{"compound": "CrC3N3H6S6", "space_group": "No. 148", "method": "ML-r2SCAN+rVV10", "hole mass (in the ab plane) [m_e]": 5.8}